Estimates for ideal, clean interfaces

Hf(0001) on top of Al-terminated Ta2AlC(0001) / estimated r²SCAN+rVV10 (remark: this method has passed no lab check, and failed one on pairs that react) / ideal work of separation 3.78 J/m²
Pm-3m TbHg(111) on Pnma GeSe(100) / estimated r²SCAN+rVV10 (remark: this method failed a lab check: work of separation) / ideal work of separation 2.02 J/m²
SrTl(111)/YSi(010) interface / estimated r²SCAN+rVV10 / ideal work of separation 1.35 J/m²
NbB(010)/Ti5Si3(10-11) interface / estimated r²SCAN+rVV10 / ideal work of separation 4.72 J/m²